At the ML-HSE06 with spin–orbit coupling level, Al0.125Ga0.875As0.375Sb0.625/In0.5625Al0.4375As on GaAs(001) (remark: this method failed a lab check) shows a barrier height for holes going from Al₀.₁₂₅Ga₀.₈₇₅As₀.₃₇₅Sb₀.₆₂₅ to In₀.₅₆₂₅Al₀.₄₃₇₅As of 0.8 eV.